Properties predicted by machine learning for known or invented materials (not simulated directly)

When an As substitutional on Se (As_Se) in Sr2SnSe4 [Ama2] is calculated with ML-r²SCAN+rVV10 with HSE06 band edges (remark: further charges may be stable), the (-/0) CTL above the VBM is 1.31 eV.
When a vacancy on the Te sublattice (V_Te) in Cd3Ga12Sb12Te5Se4 [R3m] is calculated with ML-hybrid DFT (HSE06) (remark: further charges may be stable), the (-/0) CTL above the VBM is 0.70 eV.
When a Co substitutional on Al (Co_Al) in Cu2Al2SeS3 [C2] is calculated with ML-r²SCAN with HSE06 band edges (remark: further charges may be stable), the (-/0) CTL above the VBM is 0.87 eV.
We ran ML-r²SCAN with HSE06 band edges on Si on V's site in Ag2V4O11 [C2/m] (remark: further charges may be stable) and found that its (-/0) CTL above the VBM is 0.75 eV.
When a vanadium-on-S antisite defect in RbCu2VSeS3 [Ama2] is calculated with ML-r²SCAN+rVV10 with HSE06 band edges (remark: further charges may be stable), the (-/0) CTL above the VBM is 1.51 eV.
We ran ML-r²SCAN with HSE06 band edges on a vacancy on the O sublattice (V_O) in CaH30C22N4O8 [P-1] (remark: further charges may be stable) and found that its (-/0) CTL above the VBM is 3.98 eV.
When a Tl substitutional on Pb (Tl_Pb) in lead(II) oxide [P4/nmm] is calculated with ML-DD-RSH-CAM (remark: further charges may be stable), the (-/0) CTL above the VBM is 0.66 eV.
We ran ML-r²SCAN with HSE06 band edges on a B substitutional on C (B_C) in C10H18P2Sn [C2/c] (remark: further charges may be stable) and found that its (-/0) CTL above the VBM is 1.73 eV.
When a vacancy on the Na sublattice (V_Na) in Na4MoO5 [P-1] is calculated with ML-r²SCAN with HSE06 band edges (remark: further charges may be stable), the (-/0) CTL above the VBM is 1.49 eV.
When a C substitutional on Te (C_Te) in BaYCuTe3 [Cmcm] is calculated with ML-DD-RSH-CAM (remark: further charges may be stable), the (-/0) CTL above the VBM is 0.30 eV.
When a Cl substitutional on Se (Cl_Se) in BaB2Se6 [Cmce] is calculated with ML-r²SCAN with HSE06 band edges (remark: further charges may be stable), the (-/0) CTL above the VBM is 1.02 eV.
When B on Re's site in Re2O7 [P-1] is calculated with ML-hybrid DFT (HSE06) (remark: further charges may be stable), the (-/0) CTL above the VBM is 2.55 eV.
We ran ML-r²SCAN with HSE06 band edges on a vacancy on the F sublattice (V_F) in Ba2GeS3F2 [Pnma] (remark: further charges may be stable) and found that its (-/0) CTL above the VBM is 3.50 eV.
When a N substitutional on S (N_S) in Cd2AuGaS4 [I-42m] is calculated with ML-r²SCAN with HSE06 band edges (remark: further charges may be stable), the (-/0) CTL above the VBM is 0.49 eV.
We ran ML-DD-RSH-CAM on N on O's site in P2O5 [Pnma] (remark: further charges may be stable) and found that its (-/0) CTL above the VBM is 4.00 eV.
When Sb on Ge's site in BaGeSiS4 [P21/m] is calculated with ML-hybrid DFT (HSE06) (remark: further charges may be stable), the (-/0) CTL above the VBM is 2.39 eV.